Machine-learning estimates, not calculations

When diffusing Cr interstitials, q = +3 in 3C-SiC is calculated with ML-predicted r2SCAN, the long-range migration barrier is 3.2 eV. When Al on Hf's site next to interstitial O in polar orthorhombic HfO2 (Pca21) is calculated with ML-HSE06 (remark: shallow levels aren't counted), the transition level above valence band (0/-1) is 1.43 eV.